Compound & Space group & Theory & Electron band mass [m_e] \\
\hline
Ca2BN2Br & Pnma & ML-r²SCAN & 0.5 \\
rhombohedral CaNiBr$_4$ & R$\bar{3}$m, #166 & ML-r2SCAN+U+rVV10 & 5 \\
Mo2O5 & Pmmn & ML-r2SCAN+U+rVV10 & 1.2 \\
trigonal ordered Rb$_{1.5}$Na$_{0.5}$CO$_3$ & P$\bar{3}$m1, #164 & ML-r²SCAN & 0.6 \\
monoclinic Nb$_2$Pt$_3$S$_8$ & C2, #5 & ML-r²SCAN & 0.7 \\
triclinic ordered HfGe$_{0.5}$Si$_{0.5}$O$_4$ & P$\bar{1}$, #2 & ML-r²SCAN & 1.8 \\
monoclinic Na$_2$SnAsH & P2$_1$/m, #11 & ML-r2SCAN+rVV10 & 0.21 \\
Y2MgSe4 & Fd-3m & ML-r2SCAN+rVV10 & 0.4 \\
triclinic C$_{12}$H$_{11}$N$_3$O$_2$ & P$\bar{1}$, #2 & ML-r2SCAN+rVV10 & 7 \\
K3NaCs2Cl6 & C2/m & ML-r2SCAN+rVV10 & 0.4 \\
rhombohedral ZnHf$_2$N$_2$S$_2$ & R$\bar{3}$m, #166 & ML-r²SCAN & 0.7 \\
monoclinic Fr$_3$Rb$_2$IO$_6$ & C2/m, #12 & ML-r²SCAN & 0.4 \\
trigonal Mg$_2$Ga$_2$Te$_5$ & P$\bar{3}$m1, #164 & ML-r²SCAN & 0.14 \\
orthorhombic ordered K$_{1.5}$Li$_{0.5}$S & Pba2, #32 & ML-r2SCAN+rVV10 & 0.4 \\
rhombohedral ErSc(BO$_3$)$_2$ & R$\bar{3}$, #148 & ML-r²SCAN & 2.1 \\
triclinic MnSiSn$_2$O$_6$ & P$\bar{1}$, #2 & ML-r²SCAN & 0.8 \\
monoclinic FrCr$_5$Se$_8$ & C2/m, #12 & ML-r²SCAN & 1.5 \\
triclinic C$_{19}$H$_{18}$S$_3$ & P1, #1 & ML-r2SCAN+rVV10 & 5 \\
monoclinic Cs$_2$BaSiO$_4$ & P2$_1$/c, #14 & ML-r²SCAN & 0.5 \\
rhombohedral Cs$_3$AgS$_2$ & R$\bar{3}$c, #167 & ML-r2SCAN+rVV10 & 0.5 \\
monoclinic NbPoF$_3$ & P2/c, #13 & ML-r2SCAN+rVV10 & 1.5 \\
Cs2ReI4Br2 & C2/m & ML-r2SCAN+rVV10 & 4 \\
monoclinic C$_3$H$_{12}$Ag$_2$Br$_2$N$_6$O$_3$ & P2/c, #13 & ML-r2SCAN+rVV10 & 0.8 \\
hexagonal Cu$_3$In$_2$AlO$_6$ & P6$_3$/mcm, #193 & ML-r2SCAN+U & 0.5 \\
tetragonal ordered Rb$_{0.25}$Li$_{0.75}$Br & I$\bar{4}$2m, #121 & ML-r2SCAN+rVV10 & 0.4 \\
orthorhombic SrRhO$_2$I & Cmcm, #63 & ML-r2SCAN+U & 1.3 \\
orthorhombic K$_5$Ba$_3$Zn$_2$H$_{15}$ & Imm2, #44 & ML-r²SCAN & 1.0 \\
monoclinic Ga$_2$Si$_2$O$_7$ & P2$_1$/c, #14 & ML-r2SCAN, without spin-orbit coupling, over all directions & 0.4 \\
orthorhombic Ca$_2$TiO$_4$ & Pccn, #56 & ML-r²SCAN & 1.7 \\
triclinic C$_{14}$H$_{11}$N$_3$O$_5$ & P$\bar{1}$, #2 & ML-r2SCAN+rVV10 & 8 \\
rhombohedral Ag$_3$In$_3$VCl$_8$ & R$\bar{3}$m, #166 & ML-r2SCAN+U+rVV10 & 0.5 \\
orthorhombic MgH$_{16}$C$_{17}$N$_4$ & Ibam, #72 & ML-r2SCAN+rVV10 & 4 \\